compound; theory; remark; result
Ga0.6Ti0.4O1.46N0.16/gallium nitride gate stack; ML-r²SCAN with hybrid band edges; "a learned potential made the glass; this method failed a lab check"; ΔE_c (Ga0.6Ti0.4O1.46N0.16 relative to GaN) 1.03 eV
amorphous Nb0.6Sn0.4O2.3 on InGaAs2; ML-r²SCAN with hybrid band edges; "a learned potential made the glass; this method failed a lab check"; ΔE_c (Nb0.6Sn0.4O2.3 relative to InGaAs2) 1.35 eV
amorphous Ge0.9Nb0.1O2.05 on 4H-SiC; ML-r²SCAN with hybrid band edges; "a learned potential made the glass; this method failed a lab check"; ΔE_c (Ge0.9Nb0.1O2.05 relative to 4H-SiC) 0.26 eV
Hf0.8Lu0.2O1.9/gallium nitride gate stack; ML-r²SCAN with hybrid band edges; "a learned potential made the glass; this method failed a lab check"; ΔE_c (Hf0.8Lu0.2O1.9 relative to GaN) 1.84 eV
amorphous Tb0.7Zr0.3O1.65 on Si; ML-r²SCAN with hybrid band edges; "a learned potential made the glass; this method failed a lab check; 4f levels left out"; ΔE_c (Tb0.7Zr0.3O1.65 relative to Si) 1.59 eV
amorphous B0.8Si0.2O1.6 on InSb; ML-r²SCAN with hybrid band edges; "a learned potential made the glass; this method failed a lab check"; ΔE_c (B0.8Si0.2O1.6 relative to InSb) 5.11 eV
amorphous B0.9Ta0.1O1.6 on 4H-SiC; ML-r²SCAN with hybrid band edges; "a learned potential made the glass; this method failed a lab check"; ΔE_c (B0.9Ta0.1O1.6 relative to 4H-SiC) 2.32 eV
amorphous Dy0.8B0.2O1.5 on GaN; ML-r²SCAN with hybrid band edges; "a learned potential made the glass; this method failed a lab check; 4f levels left out"; ΔE_c (Dy0.8B0.2O1.5 relative to GaN) 1.81 eV
amorphous Ge0.7Ta0.3O2.15 on Si3Ge; ML-r²SCAN with hybrid band edges; "a learned potential made the glass; this method failed a lab check"; ΔE_c (Ge0.7Ta0.3O2.15 relative to Si3Ge) 1.09 eV
amorphous B0.9Ho0.1O1.5 on GaN; ML-r²SCAN with hybrid band edges; "a learned potential made the glass; this method failed a lab check; 4f levels left out"; ΔE_c (B0.9Ho0.1O1.5 relative to GaN) 4.26 eV
indium disilicate/single-layer molybdenum disulfide gate stack; ML-r²SCAN with hybrid band edges; "a learned potential made the glass; this method failed a lab check"; ΔE_c (In2Si2O7 relative to MoS2) 0.30 eV
amorphous Ta0.8Al0.2O2.3 on InAlAs2; ML-r²SCAN with hybrid band edges; "a learned potential made the glass; this method failed a lab check"; ΔE_c (Ta0.8Al0.2O2.3 relative to InAlAs2) 1.05 eV
Sn0.9Al0.1O1.95/gallium nitride gate stack; ML-r²SCAN with hybrid band edges; "a learned potential made the glass; this method failed a lab check"; ΔE_c (Sn0.9Al0.1O1.95 relative to GaN) -1.05 eV
amorphous DyAsO4 on 4H-SiC; ML-r²SCAN with hybrid band edges; "a learned potential made the glass; this method failed a lab check; 4f levels left out"; ΔE_c (DyAsO4 relative to 4H-SiC) 0.53 eV
Al0.7Y0.3O1.5/InAlAs2 gate stack; ML-r²SCAN with hybrid band edges; "a learned potential made the glass; this method failed a lab check"; ΔE_c (Al0.7Y0.3O1.5 relative to InAlAs2) 1.89 eV
amorphous Al0.8Si0.2O1.37N0.15 on 4H-SiC; ML-r²SCAN with hybrid band edges; "a learned potential made the glass; this method failed a lab check"; ΔE_c (Al0.8Si0.2O1.37N0.15 relative to 4H-SiC) 1.18 eV
Ti2Y2O7/gallium nitride gate stack; ML-r²SCAN with hybrid band edges; "a learned potential made the glass; this method failed a lab check"; ΔE_c (Ti2Y2O7 relative to GaN) 1.06 eV
amorphous Ge0.7Si0.3Se1.45N0.36 on monolayer WSe2; ML-r²SCAN with hybrid band edges; "a learned potential made the glass; this method failed a lab check"; ΔE_c (Ge0.7Si0.3Se1.45N0.36 relative to WSe2) 0.46 eV
amorphous C2Ta2O9 on GaN; ML-r²SCAN with hybrid band edges; "a learned potential made the glass; this method failed a lab check"; ΔE_c (C2Ta2O9 relative to GaN) 1.58 eV
Hf0.7Sc0.3O1.85/single-layer tungsten disulfide gate stack; ML-r²SCAN with hybrid band edges; "a learned potential made the glass; this method failed a lab check"; ΔE_c (Hf0.7Sc0.3O1.85 relative to WS2) 2.07 eV
Sc0.6Si0.4O1.03N0.44/4H-SiC gate stack; ML-r²SCAN with hybrid band edges; "a learned potential made the glass; this method failed a lab check"; ΔE_c (Sc0.6Si0.4O1.03N0.44 relative to 4H-SiC) 1.10 eV
Ti0.5Zr0.5O1.71N0.19/gallium nitride gate stack; ML-r²SCAN with hybrid band edges; "a learned potential made the glass; this method failed a lab check"; ΔE_c (Ti0.5Zr0.5O1.71N0.19 relative to GaN) 0.62 eV
Zn0.7Lu0.3O1.59N0.18/4H-SiC gate stack; ML-r²SCAN with hybrid band edges; "a learned potential made the glass; this method failed a lab check"; ΔE_c (Zn0.7Lu0.3O1.59N0.18 relative to 4H-SiC) -0.92 eV
amorphous Al0.8Zr0.2O1.6 on monolayer WSe2; ML-r²SCAN with hybrid band edges; "a learned potential made the glass; this method failed a lab check"; ΔE_c (Al0.8Zr0.2O1.6 relative to WSe2) 1.47 eV